Estimated by a model fitted to DFT

* CuAu-type InGaAs2, Sn_In-Nb_Ga complex, ordered alloy: estimated hybrid DFT (HSE06) (remark: shallow levels aren't counted) transition level (+3/+1) above Ev 0.06 eV
* α-quartz SiO2, Vac_Si-Sc_Si complex: ML-predicted hybrid DFT (HSE06) (remark: shallow levels aren't counted) donor level (+1/0) above Ev 1.05 eV
* bixbyite Sc2O3, Hf diffusing interstitially, net charge +4: estimated DFT (r2SCAN) migration barrier 2.32 eV
* ZrO2 (space group P42/nmc), S migration by the interstitial mechanism, tetragonal, charge -2: ML-predicted DFT (r2SCAN) migration barrier 1.31 eV
* hafnium zirconium oxide (HfZrO4) (space group Pc), W_Hf-Li_Zr complex, ordered alloy: estimated hybrid DFT (HSE06) binding energy Eb ((Li_Zr-W_Hf)^{-1} formed from Li_Zr^{-3} + W_Hf^{+2}, positive = bound) 1.43 eV
* monoclinic HfO2 (space group P21/c), Sn_Hf-Lu_Hf complex: ML-estimated hybrid DFT (HSE06) binding energy Eb (neutral pair from neutral constituents, positive = bound) 0.15 eV
* h-BN, Fe_i-Si_B complex: ML-hybrid DFT (HSE06) binding energy Eb ((Si_B-Fe_i)^{-1} formed from Si_B^{-1} + Fe_i^{0}, positive = bound) 1.33 eV
* rutile GeO2, Sr_Ge-Be_Ge complex: surrogate hybrid DFT (HSE06) binding energy Eb (neutral pair from neutral constituents, positive = bound) 2.38 eV
* diamond-cubic Si, Br diffusing interstitially, singly negative: ML-estimated hybrid DFT (HSE06) migration barrier 1.14 eV
* 2H-MoS2, Cu_i-Zr_Mo complex: ML-estimated hybrid DFT (HSE06) binding energy Eb (neutral pair from neutral constituents, positive = bound) 2.18 eV
* corundum (Al2O3), pair made of vanadium at an interstitial site and substitutional Zr on the Al site: ML-hybrid DFT (HSE06) binding energy Eb (neutral pair from neutral constituents, positive = bound) 1.67 eV
* 2H-AlN, Ni_i-Sn_Al complex: ML-estimated hybrid DFT (HSE06) (remark: shallow levels aren't counted) transition level (+1/-1) above Ev 4.29 eV
* zircon-type HfSiO4, Ni diffusing interstitially, singly positive: estimated DFT (r2SCAN) migration barrier 0.45 eV
* wurtzite ZnO (space group P63mc), Ca on Zn's site next to N on O's site: ML-estimated hybrid DFT (HSE06) binding energy Eb (neutral pair from neutral constituents, positive = bound) 0.08 eV
* 4H-SiC (space group P63mc), pair made of substitutional vanadium on the Si site and substitutional Sb on the C site: surrogate hybrid DFT (HSE06) binding energy Eb ((Sb_C-vanadium_Si)^{+2} formed from Sb_C^{+1} + vanadium_Si^{+1}, positive = bound) 0.6 eV
* wurtzite GaN (space group P63mc), Hf_Ga-Al_Ga complex: estimated hybrid DFT (HSE06) binding energy Eb (neutral pair from neutral constituents, positive = bound) 0.02 eV
* zircon-type ZrSiO4, Ni diffusing interstitially, singly positive: ML-estimated DFT (r2SCAN) migration barrier 0.38 eV
* β-Ga2O3 (space group C2/m), Zr on Ga's site next to interstitial Mn: ML-predicted hybrid DFT (HSE06) (remark: shallow levels aren't counted) triple donor level (+3/+2) below Ec 1.98 eV
* cubic Y2O3 (space group Ia-3), C_i-In_Y complex: ML-estimated hybrid DFT (HSE06) binding energy Eb ((In_Y-C_i)^{+2} formed from In_Y^{0} + C_i^{+2}, positive = bound) 0.77 eV
* diamond (C), H_i-P_C complex: ML-hybrid DFT (HSE06) (remark: shallow levels aren't counted) donor level (+1/0) above Ev 2.22 eV
* bcc W, Cl–vacancy pair moving on the W sublattice: estimated DFT (r2SCAN) migration barrier 1.76 eV
* tetragonal rutile SnO2, H_i-Mg_Sn complex: ML-predicted hybrid DFT (HSE06) binding energy Eb (neutral pair from neutral constituents, positive = bound) 2.97 eV
* fluorite-type CaF2, As diffusing interstitially, triply positive: estimated DFT (r2SCAN) migration barrier 1.83 eV
* wurtzite BeO, C diffusing interstitially, net charge +4: estimated hybrid DFT (HSE06) migration barrier 2.67 eV
* indium gallium zinc oxide (InGaZnO4) (space group P2/m), Fe_i-Ge_Zn complex, ordered alloy: ML-estimated hybrid DFT (HSE06) binding energy Eb ((Ge_Zn-Fe_i)^{+2} formed from Ge_Zn^{+2} + Fe_i^{0}, positive = bound) 0.07 eV
* Ge (space group Fd-3m), Ta migration by the interstitial mechanism, diamond-cubic, charge +2: surrogate DFT (r2SCAN) migration barrier 1.76 eV
* rutile TiO2 (space group P42/mnm), O_i-Hf_Ti complex: surrogate hybrid DFT (HSE06) (remark: shallow levels aren't counted) double donor level (+2/+1) above Ev 0.6 eV
* zinc-blende ZnS (space group F-43m), Ni_i-Li_Zn complex: ML-hybrid DFT (HSE06) binding energy Eb ((Li_Zn-Ni_i)^{+1} formed from Li_Zn^{-1} + Ni_i^{+2}, positive = bound) 1.31 eV
* β-Si3N4, Ge diffusing interstitially, net charge +4: ML-predicted DFT (r2SCAN) migration barrier 0.4 eV
* bulk 2H-WSe2, Cr diffusing interstitially, net charge 0: ML-estimated DFT (r2SCAN) migration barrier 1.2 eV
* SrTiO3 (space group I4/mcm), N migration by the interstitial mechanism, tetragonal, charge -3: ML-DFT (r2SCAN) migration barrier 1.63 eV
* sinoite (Si2N2O), Vac_Si-Ga_Si complex: ML-estimated hybrid DFT (HSE06) binding energy Eb ((Ga_Si-Vac_Si)^{-1} formed from Ga_Si^{-1} + Vac_Si^{0}, positive = bound) 0.44 eV